| Compound | Symmetry | System | Method | Remark | Result |
|---|---|---|---|---|---|
| AsCaPSi | I212121 | - | ML-r2SCAN | - | hole mass 0.4 m_e |
| Al7GeS9 | R-3m | - | ML-r²SCAN+D4 | - | bulk modulus 35 GPa |
| crystalline W3AlN4 electrode on a-Al2O3, interfacial oxygen 7 nm⁻² | - | - | ML-r2SCAN | a learned potential made the glass | unrelaxed work of separation 3.8 J/m² |
| SrCuZnGa2 | I-4m2 | (1110) surface | ML-PBEsol | - | surface energy 1.0 J/m2 |
| K2Mn3S4 | P2/c | - | ML-r2SCAN | - | estimated band gap 2.1 eV |
| Ir9Mg3Ni8Ta4 | P21/m | - | ML-r²SCAN+rVV10 | - | shear modulus 110 GPa |
| LuO4W | P2/c | - | ML-r²SCAN+U | - | mean linear thermal expansion at 300 K 7 ppm/K |
| HfPd3Pt4 | Immm | (001) surface | ML-r2SCAN | - | work function 5.0 eV |
| ordered Mg0.9375Zn0.0625S | Cmm2 | - | ML-r2SCAN | - | electronic permittivity by r2SCAN 3.9 |
| As in W at 700 K | - | - | ML-r2SCAN | - | free energy of segregation to grain boundaries -1.9 eV |
| Be9Si2GeTe6As6 | I-42d | - | ML-r²SCAN+rVV10 | - | mean lattice thermal conductivity with one isotope of each element at 300 K by the Boltzmann equation in r2SCAN 48 W/(m K) |
| InP0.0625As0.9375/In0.6875Al0.3125As0.4375Sb0.5625 heterojunction, (001) orientation, at the in-plane lattice constant of InAs | - | - | ML-HSE06+SOC | this method failed a lab check | hole barrier from the first layer into the second -0.4 eV |
| ScIn3 on 4H-SiC(0001) | - | - | ML-r²SCAN with HSE06 band edges | this method failed a lab check | electron barrier 1.2 eV |
| Cu5Ge4Na2O14 | P-1 | - | ML-PBEsol+U | - | electronic permittivity 4.1 |
| orthorhombic GeF2(101)/ferroelectric orthorhombic HfO2(110) heterojunction | - | - | ML-r²SCAN+rVV10 with HSE06 band edges | - | valence offset (film less substrate) 0.9 eV |
| FeWP glass (atomic ratio Fe:W:P = 61:12:27) | - | - | ML-r2SCAN | a learned potential made the glass | formation energy -0.1 eV/atom |
| Au5NiPd6 | P-3m1 | - | ML-r2SCAN | - | plasma frequency 5.0 eV |
| W-doped Al at 550 K | - | - | ML-r2SCAN | - | free energy of segregation to grain boundaries -0.4 eV |
| CuO2Y | P63/mmc | bromine atom occupying an oxygen lattice site | ML-HSE06 | further charges may be stable | transition level above valence band (0/-1) 2.9 eV |
| Rb3SeF | P1 | - | ML-r²SCAN+rVV10 | - | mean electron effective mass 0.4 m_e |
| Ti26.4Al8.3O65.3 glass | - | - | ML-r²SCAN+rVV10 | a learned potential made the glass | Young's modulus 133 GPa |
| Ag2Ca14Ga17Sr6 | C2/m | - | ML-r2SCAN | - | formation energy -0.5 eV/atom |
| β-Al0.25In0.5Ga1.25O3/β-AlIn0.5Ga0.5O3 on β-AlIn0.25Ga0.75O3(001) | - | - | an ML model of a dielectric-dependent hybrid+SOC | this method failed a lab check | hole barrier from the first layer into the second 0.2 eV |
| amorphous Y66In14Ga10Ge10 oxide | - | - | ML-r²SCAN+rVV10 | a learned potential made the glass | Young's modulus 109 GPa |